| Formula | Symmetry | Theory | Remark | Formation energy [eV/atom] |
|---|---|---|---|---|
| amorphous Sb23Te65S12 | - | ML-r2SCAN+D3 | a learned potential made the glass | 0.00 |
| CaAuGa6 | P4/mmm, No. 123 | ML-r²SCAN | - | -0.34 |